{"formula": "glassy Mg0.61Si0.31Al0.08O1.35", "xc": "ML-r²SCAN", "remark": "a learned potential made the glass", "energy of formation (E_form) [eV/atom]": -2.93}
{"formula": "glassy Ga0.42Ge0.14Se0.44", "xc": "ML-r²SCAN+D3", "remark": "a learned potential made the glass", "energy of formation (E_form) [eV/atom]": -0.44}
{"formula": "glassy LaAlSiOxNy (La:Al:Si = 47:28:25, O:N = 60:40)", "xc": "ML-r²SCAN", "remark": "a learned potential made the glass", "energy of formation (E_form) [eV/atom]": -2.55}
{"formula": "glassy Ga0.05Ge0.07Sb0.14Se0.74", "xc": "ML-r²SCAN+D3", "remark": "a learned potential made the glass", "energy of formation (E_form) [eV/atom]": -0.13}
{"formula": "glassy Ge0.64Si0.13S0.23", "xc": "ML-r²SCAN+D3", "remark": "a learned potential made the glass", "energy of formation (E_form) [eV/atom]": -0.12}
{"formula": "glassy SiMgOxNy (Si:Mg = 75:25, O:N = 78:22)", "xc": "ML-r²SCAN", "remark": "a learned potential made the glass", "energy of formation (E_form) [eV/atom]": -2.44}
{"formula": "glassy Si0.81Mg0.19O1.81", "xc": "ML-r²SCAN", "remark": "a learned potential made the glass", "energy of formation (E_form) [eV/atom]": -2.91}
{"formula": "glassy Ta0.78La0.22O2.28", "xc": "ML-r²SCAN", "remark": "a learned potential made the glass", "energy of formation (E_form) [eV/atom]": -3.05}